Predictions of a model fitted to DFT for known or invented materials

Formula	Symmetry	Method	F_vib including zero-point energy at 1000 K [meV/atom]
Ba2ScAlS5	Cmc21	ML-r2SCAN+rVV10	-357